formula & method & remark & modulus of elasticity in tension [GPa] \\
\hline
amorphous Mo65La35 oxide & ML-r2SCAN+rVV10 & a learned potential made the glass & 50.6 \\
amorphous germanium silicon oxynitride (Si/(Ge+Si) = 0.49, N/(N+O) = 0.13) & ML-r2SCAN+rVV10 & a learned potential made the glass & 68 \\
amorphous Si83Ni17 oxynitride with 70% N & ML-r2SCAN+rVV10 & a learned potential made the glass & 190 \\
amorphous Si75P17Ta8 oxide & ML-r2SCAN+rVV10 & a learned potential made the glass & 63 \\
amorphous silicon aluminum boron oxynitride (Al/(Si+Al+B) = 0.38, B/(Si+Al+B) = 0.11, N/(N+O) = 0.36) & ML-r2SCAN+rVV10 & a learned potential made the glass & 144 \\
amorphous hafnium aluminum strontium oxynitride (Al/(Hf+Al+Sr) = 0.16, Sr/(Hf+Al+Sr) = 0.07, N/(N+O) = 0.46) & ML-r2SCAN+rVV10 & a learned potential made the glass & 151 \\
amorphous Te₀.₅₄Si₀.₃₄Ga₀.₁₂ & ML-r2SCAN+rVV10 & a learned potential made the glass & 26.2 \\
amorphous Si71C16H4W9 at 2.580 g/cm³ & ML-r2SCAN+rVV10 & a learned potential made the glass & 160 \\
amorphous Zn₀.₄₇Ge₀.₃₃W₀.₂O₁.₇₃ & ML-r2SCAN+rVV10 & a learned potential made the glass & 63 \\
amorphous La₀.₆₆Si₀.₁₇Hf₀.₁₂Zr₀.₀₅O₁.₆₇ & ML-r2SCAN+rVV10 & a learned potential made the glass & 87 \\
amorphous InSnGaOx (In:Sn:Ga = 79:15:6) & ML-r2SCAN+rVV10 & a learned potential made the glass & 112 \\
amorphous Se₀.₅₅Sb₀.₃₃As₀.₁₂ & ML-r2SCAN+rVV10 & a learned potential made the glass & 18.7 \\